ML estimates for possibly hypothetical materials:

β-AlₓIn₁₋ₓGaO₃ (x = 0.5)/β-AlInₓGa₁₋ₓO₃ (x = 0.25) heterojunction on a (001) β-Ga₂O₃ substrate
functional: an ML model of a dielectric-dependent hybrid + SOC
remark: this method failed a lab check
conduction band lineup (β-AlIn₀.₂₅Ga₀.₇₅O₃ measured from β-Al₀.₅In₀.₅GaO₃): 0.58 eV

a-As₂₈Al₃Te₆₉
functional: ML-r2SCAN+rVV10
remark: a learned potential made the glass
ρ: 5.43 g/cc

strontium magnesium zinc oxide (Sr₅Mg₂Zn₅O₁₂) (space group Pc, monoclinic)
functional: ML-r2SCAN
r2SCAN-BTE orientationally averaged lattice thermal conductivity at 300 K in the isotopically pure limit: 2.19 W/m-K

amorphous Al82N18 oxide
functional: ML-r2SCAN+rVV10
remark: a learned potential made the glass
ρ: 3.37 g/cc